A machine-learned model estimated all of the following values to approximate the stated functional; they are not calculations or measurements. Some random noise has been added.

With the ML-HSE06 functional, the neutral-state binding energy for a single Mn interstitial and interstitial W on neighbouring sites in SiGe, ordered as zinc blende (the real alloy is random) works out to 0.5 eV.
For a complex of one Ru atom in an interstitial position and interstitial H at nearest-neighbour separation in SiGe, ordered as zinc blende (the real alloy is random), the ML-HSE06 binding energy (separated minus paired, all defects neutral) is 1.5 eV.
In the ML-HSE06 description of the defect in Ge made by adding the H_i defect to a vacancy decorated with one P on adjacent substitutional sites, the interstitial detachment energy (cost of moving the added interstitial far from the cluster, all species neutral) is 2.2 eV.
The predicted pair stabilization energy (energy saved by combining two neutral defects into a neutral complex) for the 1NN complex of Li on a host lattice site with Mo on a host lattice site in silicon, using ML-HSE06, is about 2.33 eV.
ML-HSE06 | Co at a site normally held by Si directly beside an interstitial Li atom in Si | complex binding energy (sum of the two neutral formation energies minus that of the neutral pair) | 1.30 eV
Using ML-HSE06, we find that the binding energy (energy released when two neutral defects form a neutral pair) for the Fe_Ge substitutional defect as a nearest neighbour of interstitial Mn in SiGe (F-43m) is 2.25 eV.
The ML-HSE06 functional places the capture energy (drop in energy on adding one neutral interstitial to the neutral cluster) for the N_i defect added to a complex of one vacancy and three Sb on adjoining lattice sites in silicon at about 0.8 eV.
Q: What is the ML-HSE06 complex binding energy (sum of the two neutral formation energies minus that of the neutral pair) for the Pd_i defect and an extra Nb atom between lattice sites side by side in silicon? A: 1.1 eV.
Turning to an interstitial Mo atom with a substitutional Cu atom as its nearest neighbour in Ge, the ML-HSE06 pair dissociation energy (energy needed to split the neutral pair into isolated neutral defects) amounts to 2.13 eV.
Evaluating the neutral-pair binding energy (positive when the pair is more stable than its separate neutral parts) for a complex of Li at a site normally held by Ge and Cd occupying one Ge site at nearest-neighbour separation in SiGe, ordered as zinc blende (the real alloy is random) with ML-HSE06 gives 2.14 eV.
Applied to an interstitial Ni atom paired with a single C atom replacing Ge at nearest-neighbour distance in germanium (remark: all defects neutral), ML-HSE06 gives the defect-pair binding energy as 0.48 eV.
For the overall binding energy of a complex of one vacancy and one In and three Sb on adjoining lattice sites in Si (remark: all defects neutral), ML-HSE06 yields about 6.18 eV.
Property: interstitial-to-cluster binding energy; system: an extra Pd atom between lattice sites held at a monovacancy with one B substituted in its first shell in silicon (remark: all defects neutral); ML-HSE06 value: about 4.0 eV.
